Surrogate-model predictions

Within ML-estimated HSE06, Lu on Hf's site next to P on Hf's site in monoclinic HfO2 (remark: shallow levels aren't counted) is found to have a transition level above valence band (+1/0) of 0.56 eV.